Approximate values: calculated results with some random noise added.

The approximate r2SCAN+rVV10 work of separation for Y<sub>2</sub>O<sub>3</sub>(110)/SrAs(10-10) is 1.12 J/m².
With the approximate r2SCAN+rVV10 with HSE06 band edges functional, the valence offset (film less substrate) for rhombohedral InSe(0001) on top of Bi<sub>2</sub>Te<sub>3</sub>(0001) works out to about -0.27 eV.
With exchange and correlation described by approximate r2SCAN+rVV10 with HSE06 band edges, the hole barrier from the lower sheet into the upper for a BiOCl/PbI<sub>2</sub> heterobilayer (remark: this method failed a lab check: barrier for holes) is about 1.27 eV.
Property: binding energy (positive if they attract) (between neutral defects); system: Si on Hf's site next to Y on Hf's site in monoclinic HfO2 (P21/c); approximate HSE06 value: about 0.84 eV.
Using approximate HSE06, we find that the transition level above valence band (+1/0) for a Be<sub>Ga</sub>-Li<sub>i</sub> pair in beta-Ga<sub>2</sub>O<sub>3</sub> (C2/m) is 0.83 eV.
According to approximate HSE06, the top of the highest hop in which the guest moves for diffusion of O-site S via O vacancies in MgO (Fm-3m, rock-salt, 2+ charge state) equals 1.5 eV.
The binding energy (positive if they attract) (between neutral defects) that approximate HSE06 assigns to a Mg<sub>B</sub>-S<sub>N</sub> pair in c-BN is 5.31 eV.
The approximate HSE06 prediction for the binding energy (positive if they attract) (F_O(+1) + Zr_Sc(-1) → F_O–Zr_Sc(0)) of a F<sub>O</sub>-Zr<sub>Sc</sub> pair in cubic Sc<sub>2</sub>O<sub>3</sub> (Ia-3) is 0.20 eV.
Within the approximate r2SCAN+rVV10 with HSE06 band edges approximation, the valence offset (film less substrate) for B<sub>4</sub>C(010) on top of CeO<sub>2</sub>(111) takes the value about 1.4 eV.
The approximate r2SCAN (VASP, relaxed) result for the shift of the electron barrier of Sb_Ge at the a-Ni<sub>0.50</sub>(Si,Ge)0.50/Si<sub>0.5</sub>Ge<sub>0.5</sub> interface (layer 3, site 4, neighbors: 4 Si, sample 2) is about -0.54 eV.
